Estimated by a model fitted to DFT

surrogate r2SCAN predicts that F on O moving with a neighbouring V_O carrying total charge +3 in SiO2 [P3221] (α-quartz) has an activation energy for migration of 3.16 eV.
ML-HSE06 gives interstitial Ni beside a V_B vacancy in cubic BAs [F-43m] (remark: shallow levels aren't counted) a +1/0 level, VBM-referenced of 0.08 eV.
ML-predicted HSE06 predicts that the first-neighbour pair formed by the Fe-on-Ga substitution and one Cl atom in an interstitial position in β-Ga2O3 (remark: shallow levels aren't counted) has a transition level above valence band (-1/-2) of 4.09 eV.
ML-HSE06 predicts that the first-neighbour pair formed by the O interstitial and an extra Co atom between lattice sites in monoclinic HfO2 (remark: shallow levels aren't counted) has a ε(+2/+1) referenced to the valence band edge of 1.71 eV.